{"formula": "Fe2CoPt", "sg": "P4/mmm", "case": "V_Fe migration, path: the easiest", "xc": "ML-r2SCAN on a learned potential's paths", "barrier height for migration [eV]": 0.9}
{"formula": "Mg3P6O6N8", "sg": "P-3", "case": "V_Mg migration, ion charge: 2, path: the easiest", "xc": "ML-r2SCAN on a learned potential's paths", "barrier height for migration [eV]": 1.6}
{"formula": "Ti2S3 (titanium(III) sulfide)", "sg": "C2/m", "case": "S_i diffusion, path: the easiest", "xc": "ML-r2SCAN+rVV10 on a learned potential's paths", "barrier height for migration [eV]": 0.4}
{"formula": "BeZn4Te5", "sg": "R3m", "case": "Zn migration by the vacancy mechanism, charge: 2, path: the easiest", "xc": "ML-HSE06 on a learned potential's paths", "barrier height for migration [eV]": 1.2}